A fitted model's guesses (not calculations):

## non-crystalline Sc-doped Al2O3 (6 cation % Sc)
ML-r²SCAN with HSE06's shift results
remark: a learned potential made the glass; this method failed a lab check
predicted Tauc-plot optical bandgap: 5.8 eV

## amorphous Ba35Ti34Nb31 oxide
ML-r²SCAN with HSE06's shift results
remark: a learned potential made the glass; this method failed a lab check
predicted Tauc-plot optical bandgap: 4.5 eV

## non-crystalline Nb-La-O (cation ratio Nb:La = 92:8)
ML-r²SCAN with HSE06's shift results
remark: a learned potential made the glass; this method failed a lab check
predicted Tauc-plot optical bandgap: 4.2 eV

## non-crystalline tin zinc lanthanum oxide (Sn0.54Zn0.29La0.17O1.625)
ML-r²SCAN with HSE06's shift results
remark: a learned potential made the glass; this method failed a lab check
predicted Tauc-plot optical bandgap: 2.7 eV

## amorphous Zn85Sn8Cu7 oxide
ML-r²SCAN with HSE06's shift results
remark: a learned potential made the glass; this method failed a lab check
predicted Tauc-plot optical bandgap: 2.2 eV

## non-crystalline Al-Te (49 at.% Te, balance Al)
ML-r²SCAN with HSE06's shift results
remark: a learned potential made the glass; this method failed a lab check
predicted Tauc-plot optical bandgap: 1.5 eV

## non-crystalline Se-Ge-Te (24 at.% Ge and 5 at.% Te, balance Se)
ML-r²SCAN with HSE06's shift results
remark: a learned potential made the glass; this method failed a lab check
predicted Tauc-plot optical bandgap: 1.6 eV

## non-crystalline Hf-Al-O (cation ratio Hf:Al = 89:11)
ML-r²SCAN with HSE06's shift results
remark: a learned potential made the glass; this method failed a lab check
predicted Tauc-plot optical bandgap: 5.5 eV

## non-crystalline HfON (38.2 at.% Hf, 32.8 at.% O and 29.1 at.% N)
ML-r²SCAN with HSE06's shift results
remark: a learned potential made the glass; this method failed a lab check
predicted Tauc-plot optical bandgap: 3.3 eV

## non-crystalline MgSiON (24.3 at.% Mg, 22.4 at.% Si, 21.9 at.% O and 31.5 at.% N)
ML-r²SCAN with HSE06's shift results
remark: a learned potential made the glass; this method failed a lab check
predicted Tauc-plot optical bandgap: 4.4 eV

## amorphous Al70Si23La7 oxide
ML-r²SCAN with HSE06's shift results
remark: a learned potential made the glass; this method failed a lab check
predicted Tauc-plot optical bandgap: 6.5 eV

## non-crystalline silicon strontium calcium oxide (Si0.6Sr0.33Ca0.07O1.6)
ML-r²SCAN with HSE06's shift results
remark: a learned potential made the glass; this method failed a lab check
predicted Tauc-plot optical bandgap: 6.2 eV

## non-crystalline gallium titanium oxide (Ga0.56Ti0.44O1.72)
ML-r²SCAN with HSE06's shift results
remark: a learned potential made the glass; this method failed a lab check
predicted Tauc-plot optical bandgap: 4.3 eV

## amorphous Zn48Ti40Lu12 oxide
ML-r²SCAN with HSE06's shift results
remark: a learned potential made the glass; this method failed a lab check
predicted Tauc-plot optical bandgap: 4.1 eV

## amorphous Mg69Zr11Al10Lu10 oxide
ML-r²SCAN with HSE06's shift results
remark: a learned potential made the glass; this method failed a lab check
predicted Tauc-plot optical bandgap: 5.0 eV

## amorphous Au34Ge27Al22Te17 oxide
ML-r²SCAN with HSE06's shift results
remark: a learned potential made the glass; this method failed a lab check
predicted Tauc-plot optical bandgap: 3.6 eV

## non-crystalline HfZrON (32.2 at.% Hf, 3.6 at.% Zr, 49.4 at.% O and 14.8 at.% N)
ML-r²SCAN with HSE06's shift results
remark: a learned potential made the glass; this method failed a lab check
predicted Tauc-plot optical bandgap: 3.8 eV

## amorphous Y34Te41Se25
ML-r²SCAN with HSE06's shift results
remark: a learned potential made the glass; this method failed a lab check
predicted Tauc-plot optical bandgap: 1.6 eV

## amorphous Hf59Si20Ni21 oxide
ML-r²SCAN with HSE06's shift results
remark: a learned potential made the glass; this method failed a lab check
predicted Tauc-plot optical bandgap: 5.1 eV

## non-crystalline aluminum titanium niobium oxide (Al0.46Ti0.36Nb0.18O1.86)
ML-r²SCAN with HSE06's shift results
remark: a learned potential made the glass; this method failed a lab check
predicted Tauc-plot optical bandgap: 4.2 eV

## non-crystalline silicon germanium aluminum oxide (Si0.47Ge0.29Al0.24O1.88)
ML-r²SCAN with HSE06's shift results
remark: a learned potential made the glass; this method failed a lab check
predicted Tauc-plot optical bandgap: 5.4 eV

## non-crystalline Zr-Ge-Hf-O (cation ratio Zr:Ge:Hf = 61:26:13)
ML-r²SCAN with HSE06's shift results
remark: a learned potential made the glass; this method failed a lab check
predicted Tauc-plot optical bandgap: 5.2 eV

## a-Zn-Zr-Ag (30 at.% Zr and 18 at.% Ag, balance Zn)
ML-r²SCAN with HSE06's shift results
remark: a learned potential made the glass; this method failed a lab check
predicted Tauc-plot optical bandgap: 2.4 eV

## non-crystalline aluminum silicon hafnium tungsten oxide (Al0.72Si0.17Hf0.09W0.02O1.66)
ML-r²SCAN with HSE06's shift results
remark: a learned potential made the glass; this method failed a lab check
predicted Tauc-plot optical bandgap: 5.3 eV

## non-crystalline aluminum germanium oxide (Al0.63Ge0.37O1.685)
ML-r²SCAN with HSE06's shift results
remark: a learned potential made the glass; this method failed a lab check
predicted Tauc-plot optical bandgap: 4.6 eV

## non-crystalline Sr-P-O (cation ratio Sr:P = 79:21)
ML-r²SCAN with HSE06's shift results
remark: a learned potential made the glass; this method failed a lab check
predicted Tauc-plot optical bandgap: 4.6 eV

## non-crystalline TiLaON (29.7 at.% Ti, 8.4 at.% La, 42.1 at.% O and 19.8 at.% N)
ML-r²SCAN with HSE06's shift results
remark: a learned potential made the glass; this method failed a lab check
predicted Tauc-plot optical bandgap: 3.2 eV

## non-crystalline HfBON (31.3 at.% Hf, 3.9 at.% B, 57.7 at.% O and 7.1 at.% N)
ML-r²SCAN with HSE06's shift results
remark: a learned potential made the glass; this method failed a lab check
predicted Tauc-plot optical bandgap: 4.4 eV

## amorphous Ge65Co18Sc17 oxynitride with 50% N
ML-r²SCAN with HSE06's shift results
remark: a learned potential made the glass; this method failed a lab check
predicted Tauc-plot optical bandgap: 3.3 eV

## non-crystalline tantalum indium barium oxide (Ta0.49In0.3Ba0.21O1.885)
ML-r²SCAN with HSE06's shift results
remark: a learned potential made the glass; this method failed a lab check
predicted Tauc-plot optical bandgap: 4.7 eV

## non-crystalline silicon magnesium lanthanum oxide (Si0.56Mg0.25La0.19O1.655)
ML-r²SCAN with HSE06's shift results
remark: a learned potential made the glass; this method failed a lab check
predicted Tauc-plot optical bandgap: 6.6 eV

## non-crystalline As-Ga-Sb (29 at.% Ga and 20 at.% Sb, balance As)
ML-r²SCAN with HSE06's shift results
remark: a learned potential made the glass; this method failed a lab check
predicted Tauc-plot optical bandgap: 0.7 eV